Surrogate-model predictions

{"compound": "monoclinic hafnia", "system": "As_Hf-Y_Hf", "method": "ML-estimated HSE06", "remark": "shallow levels aren't counted", "E(-4/-2) - E_VBM [eV]": 5.07}
{"compound": "tetragonal ZrSiO4 (zirconium orthosilicate)", "space_group": "I41/amd, No. 141", "system": "Vac_Si-Na_i", "method": "surrogate HSE06", "remark": "shallow levels aren't counted", "E(0/+1) - E_VBM [eV]": 1.58}
{"compound": "monoclinic InGaZnO4 (IGZO)", "space_group": "P2/m, No. 10", "system": "K_In-Zr_Ga, atomically ordered alloy", "method": "ML-HSE06", "remark": "shallow levels aren't counted", "E(-1/0) - E_VBM [eV]": 0.75}
{"compound": "θ-Al2O3", "space_group": "C2/m", "system": "Nb on Al's site next to a vacancy of Al", "method": "ML-estimated HSE06", "remark": "shallow levels aren't counted", "E(0/+1) - E_VBM [eV]": 0.86}
{"compound": "α-quartz silicon dioxide", "system": "S_O-Y_Si", "method": "ML-estimated HSE06", "remark": "shallow levels aren't counted", "E(-1/0) - E_VBM [eV]": 3.48}
{"compound": "monoclinic zirconium dioxide", "system": "Mg_Zr-Mn_i", "method": "estimated HSE06", "remark": "shallow levels aren't counted", "E(-1/0) - E_VBM [eV]": 3.27}
{"compound": "4H-silicon carbide", "system": "H_C-Ti_Si", "method": "surrogate HSE06", "remark": "shallow levels aren't counted", "E(-2/-1) - E_VBM [eV]": 2.64}
{"compound": "C-type scandia", "system": "Al_Sc-Sr_Sc", "method": "ML-predicted HSE06", "remark": "shallow levels aren't counted", "E(-1/0) - E_VBM [eV]": 1.1}